{"formula": "HgMgSe (43.75% Hg)/In0.0625Al0.5625Ga0.375As0.4375Sb0.5625 heterojunction on InAs(001)", "xc": "ML-HSE06 + spin-orbit coupling", "remark": "this method failed a lab check", "hole barrier from the first layer into the second [eV]": -1.13}
{"formula": "InAs0.1875P0.8125/ZnSe on InAs(110)", "xc": "ML-HSE06 + spin-orbit coupling", "remark": "this method failed a lab check", "hole barrier from the first layer into the second [eV]": 0.35}
{"formula": "InAsSb (25% Sb)/Al0.0625Ga0.9375P0.625Sb0.375 heterojunction on GaAs(001)", "xc": "ML-HSE06 + spin-orbit coupling", "remark": "this method failed a lab check", "hole barrier from the first layer into the second [eV]": 0.46}
{"formula": "In0.8125Al0.125Ga0.0625P/GaAs0.0625Sb0.9375 on In0.875Al0.125As(001)", "xc": "ML-HSE06 + spin-orbit coupling", "remark": "this method failed a lab check", "hole barrier from the first layer into the second [eV]": -0.91}
{"formula": "SiGe (31.25% Ge)/N heterojunction on Si(110)", "xc": "ML-HSE06 + spin-orbit coupling", "remark": "this method failed a lab check", "hole barrier from the first layer into the second [eV]": 0.83}
{"formula": "In0.875Ga0.125As0.875Sb0.125/In0.125Al0.25Ga0.625As0.0625P0.0625Sb0.875 heterojunction on InP(001)", "xc": "ML-HSE06 + spin-orbit coupling", "remark": "this method failed a lab check", "hole barrier from the first layer into the second [eV]": -0.39}
{"formula": "GaAsP (50% P)/AlAsP (12.5% P) heterojunction on GaAs0.3125P0.6875(001)", "xc": "ML-HSE06 + spin-orbit coupling", "remark": "this method failed a lab check", "hole barrier from the first layer into the second [eV]": 0.35}
{"formula": "Al0.0625Ga0.9375As0.125Sb0.875/AlAsSb (68.75% Sb) heterojunction on InP0.8125Sb0.1875(001)", "xc": "ML-HSE06 + spin-orbit coupling", "remark": "this method failed a lab check", "hole barrier from the first layer into the second [eV]": 0.56}
{"formula": "InGaSb (12.5% In)/InGaAs (87.5% In) heterojunction on InAs0.875P0.125(001)", "xc": "ML-HSE06 + spin-orbit coupling", "remark": "this method failed a lab check", "hole barrier from the first layer into the second [eV]": 0.67}
{"formula": "InAlAs (43.75% In)/InGaAs (62.5% In) heterojunction on Si0.125Ge0.875(001)", "xc": "ML-HSE06 + spin-orbit coupling", "remark": "this method failed a lab check", "hole barrier from the first layer into the second [eV]": -0.37}
{"formula": "In0.75Al0.25As0.4375P0.5625/InGaAs (62.5% In) heterojunction on Zn0.25Cd0.75Se(001)", "xc": "ML-HSE06 + spin-orbit coupling", "remark": "this method failed a lab check", "hole barrier from the first layer into the second [eV]": -0.31}
{"formula": "MgSSe (6.25% Se)/AlGaSb (37.5% Al) heterojunction on GaSb(110)", "xc": "ML-HSE06 + spin-orbit coupling", "remark": "this method failed a lab check", "hole barrier from the first layer into the second [eV]": -2.32}
{"formula": "In0.5Al0.0625Ga0.4375As/In0.375Ga0.625As on InAs0.5625Sb0.4375(110)", "xc": "ML-HSE06 + spin-orbit coupling", "remark": "this method failed a lab check", "hole barrier from the first layer into the second [eV]": -0.08}
{"formula": "MgTe/Hg0.5Mg0.5S0.25Te0.75 heterojunction on Cd0.1875Mg0.8125Te(001)", "xc": "ML-HSE06 + spin-orbit coupling", "remark": "this method failed a lab check", "hole barrier from the first layer into the second [eV]": -0.53}
{"formula": "In0.75Ga0.25As0.75Sb0.25/GaAs0.0625Sb0.9375 on GaSb(110)", "xc": "ML-HSE06 + spin-orbit coupling", "remark": "this method failed a lab check", "hole barrier from the first layer into the second [eV]": -0.35}
{"formula": "Hg0.25Zn0.75S0.5Te0.5/Al0.9375Ga0.0625As0.9375P0.0625 on Al0.9375Ga0.0625As(001)", "xc": "ML-HSE06 + spin-orbit coupling", "remark": "this method failed a lab check", "hole barrier from the first layer into the second [eV]": 0.32}